Machine-learning estimates

formula, symmetry, theory, incompressibility [GPa]
Fe₃ZnAl, "Cmcm, no. 63", ML-r²SCAN, 142
MgSc₂CeTe₆, "Fdd2, no. 43", ML-r2SCAN+rVV10, 41.4
Bi2Mg7O10, P21, ML-r²SCAN, 106
Mn₃SiPo₄, "Amm2, no. 38", ML-r²SCAN, 22.0
CsAlSi18S38, Pnma, ML-r2SCAN+rVV10, 16.6
BaMgSn₄Bi₂, "I4₁md, no. 109", ML-PBEsol, 37.6
KYBeF₆, "P2₁/m, no. 11", ML-r²SCAN, 59
Mg₂NiRuC₄, "P6̄c2, no. 188", ML-r²SCAN, 173
Eu3Y26U6In6Pt13, P2/m, ML-r2SCAN+rVV10, 71
SmBiB₂Mo₂O₁₂, "P3̄, no. 147", ML-r2SCAN+U, 112
Mg₃CoZn₂Al₃, "P6̄2m, no. 189", ML-r²SCAN, 76
PrBiSi₂O₇, "Cc, no. 9", ML-r²SCAN, 86
Hf₃Zr₃GeBi₂, "P6̄2m, no. 189", ML-r²SCAN, 118
BaCuTa₂O₇, "Pnma, no. 62", ML-r²SCAN, 149
ZnBe₂V₂O₈, "P3̄, no. 147", ML-r²SCAN, 125
Y₄ThIn₃N₆, "Cm, no. 8", ML-PBEsol, 102
BiSb₂S₃, "P3̄m1, no. 164", ML-LDA, 39.5
Sr3MgSe2S2, P-1, ML-r²SCAN, 45.8
Sr₆HgPb₂I₄Cl₈, "P6̄, no. 174", ML-r2SCAN+rVV10, 29.4
ZnCo₄Se₅, "C2/c, no. 15", ML-r²SCAN, 54
Y₆Mg₂₃C, "Fm3̄m, no. 225", ML-r²SCAN, 44.2
Na4Sc3VO8, R-3m, ML-r2SCAN+U, 119
Yb₅Pb₃, "P6₃/mcm, no. 193", ML-r²SCAN, 40.7
AcBiO₂I₂, "Pmma, no. 51", ML-r2SCAN+D4, 29.7